Values estimated by a neural network for real and hypothetical materials (not first-principles results).

At the ML-r2SCAN level, the (100) surface of Mg2Sn3O8 (C2/m) shows an ionisation energy of 6.5 eV.
At the ML-r2SCAN level, Zr₃Ta₂Ti₁₂AlIn₃C₇ (#139) shows a ΔH_f of -0.7 eV per atom.
According to ML-HSE06, As substituting for S (As_S) in strontium trisulfide (#113) (remark: further charges may be stable) has a (-1/0) acceptor level above the valence band of 1.2 eV.
According to ML-HSE06, the (100) surface of YGaO3 (Pnma) (from the bulk band edges) has an ionisation energy of 7.8 eV.
According to ML-r2SCAN, glassy Si₀.₇₇Al₀.₁₅Sr₀.₀₈O₁.₃₉N₀.₃ (remark: a learned potential made the glass) has an estimated band gap (tail states included) of 3.8 eV.
According to ML-r2SCAN+rVV10 with HSE06 band edges, the BaF₂ (111) [Fm3̄m]/Ag₃PSe₄ (010) [Pmn2₁] heterointerface has a valence band discontinuity ΔE_v (positive if higher in BaF₂) of -3.8 eV.
At the ML-r2SCAN+rVV10 level, monolayer ZrS3 on Re(0001) shows a work of adhesion W_adh for rigid separation of 3.4 J m⁻².
At the ML-r2SCAN+rVV10 with HSE06 band edges level, the BeTe (110) [F4̄3m]/HfSiO₄ (101) [I4₁/amd] heterointerface shows a valence band discontinuity ΔE_v (positive if higher in BeTe) of 3.3 eV.
According to ML-r2SCAN+U, Ba₂LaWO₆ (#12) has a hole eff. mass of 5 m_e.
At the ML-r2SCAN level, Mg4Au2Ga (R-3m) shows an estimated band gap E_g of 0.0 eV.
At the ML-r2SCAN level, RuSb (P63/mmc) shows a K_0 of 165 GPa.
At the ML-r2SCAN level, Zr5Sr3O (P63/mcm) (remark: without LO-TO splitting) shows a highest-frequency Γ mode without LO–TO splitting of 356 cm^-1.
According to ML-r2SCAN+rVV10 with HSE06 band edges, BiOI monolayer contacted by W (100) (remark: this method failed a lab check) has an n-type Schottky barrier of -0.7 eV.
According to ML-r2SCAN, Y₇Cu₂P₃S₅(011̄1) surface (#156) has a γ_surf of 0.8 J m⁻².
According to ML-r2SCAN with HSE06 band edges, interstitial O in SrCrO4 (I41/a) (in the growth that favours it most) (remark: further charges may be stable) has a defect formation energy E^f for a mid-gap Fermi level of 2.6 eV.
According to ML-r2SCAN+rVV10, glassy Ge₃₆Te₃₁Se₃₃ (at.%) (remark: a learned potential made the glass) has a formation energy per atom (E_form) of -0.1 eV per atom.